compound & space group & functional & elastic stiffness constant C66 [GPa] \\
\hline
Na3V5O4(BO3)4 & P1 & ML-r²SCAN+U & 53.5 \\
ZrCu5 & I4/m & ML-r2SCAN & 64.4 \\
Ra7B2Ir6S2O20 & C2/m & ML-r2SCAN & 33.4 \\
NaSrF4 & Pbcn & ML-r²SCAN+U & 24.7 \\
BaSrZr4F20 & P1 & ML-r2SCAN & 28.4 \\
In2Sn4Se7 & C2/m & ML-r²SCAN+rVV10 & 18.5 \\
La5Pt2Y & I4/mcm & ML-r2SCAN & 14.3 \\
Nb2CrSi8Se & Pmm2 & ML-r2SCAN & 141.1 \\
V6Cr5Rh & Immm & ML-r2SCAN & 60.8 \\
Zr6PdHg & I4/mmm & ML-r2SCAN & 46.3 \\
Ag2HgGeTeO3 & Cm & ML-r²SCAN+rVV10 & 9.7 \\
SrCr(AlO3)2 & P-1 & ML-r²SCAN+U & 80.6 \\
ZnMoP2O7 & P-1 & ML-r²SCAN+U & 52.4 \\
NbWGa4 & C2/m & ML-r2SCAN & 116.6 \\
Sr3Ag2In4 & C2/m & ML-r2SCAN & 27.4 \\
YMgAl4Ge2Rh & I4/mmm & ML-r2SCAN & 58.6 \\
Y2Hf5U2P10 & P1 & ML-r2SCAN & 75.5 \\
La2Pd3Cu4Al & P-4m2 & ML-r2SCAN & 15.8 \\
BRu2SnO & P4/mmm & ML-r²SCAN+rVV10 & 104.0 \\
Ca2MnPt4Al3 & P-4m2 & ML-r2SCAN & 41.3 \\
CaLa2Zn2 & Cmmm & ML-r2SCAN & 18.8 \\
LaOs4B4 & P42/n & ML-r2SCAN & 129.7 \\
La3Ru4Sn13 & Cmmm & ML-r2SCAN & 47.0 \\
Mo2PdS3Cl & I-4 & ML-r2SCAN & 23.3 \\